Neural-network predictions (not simulated directly):

crystal; symmetry; theory; mh* [mₑ]
Pa2P3O10F5; C2; ML-r2SCAN+rVV10; 6.4
Ca2(SiN2)Cl2; Cmc2_1; ML-r2SCAN meta-GGA; 3.12
Ca4P2Te; I-42d; ML-r2SCAN+rVV10; 0.61
Ca3Tb4ZnAsP3O4; P4/nmm; ML-r2SCAN meta-GGA; 0.38
LiLaO2; R-3m; ML-r2SCAN meta-GGA; 2.22
AsAlS2; P3m1; ML-r2SCAN+rVV10; 0.76
Sr4Lu2Cu2O9; P-4n2; ML-r2SCAN meta-GGA; 0.90
Ca2GaSnN3; C2/m; ML-r2SCAN meta-GGA; 0.86
Sr6Ge2O; P2_1/c; ML-r2SCAN meta-GGA; 2.46
RbOs2I8; P-1; ML-r2SCAN+rVV10; 3.05
Cs2AgAt5; I4mm; ML-r2SCAN+rVV10; 0.60
BaLaCoSe4; P212121; ML-r2SCAN+U; 1.59
BeUB2O7; P63; ML-r2SCAN meta-GGA; 3.8
Ba2Cu2Te2S; C2/m; ML-r2SCAN+rVV10; 0.65
C10H12NaF4N2MoO3; Cmme; ML-r2SCAN+rVV10; 15.5
LiTlTcCl6; P-31c; ML-r2SCAN+rVV10; 2.03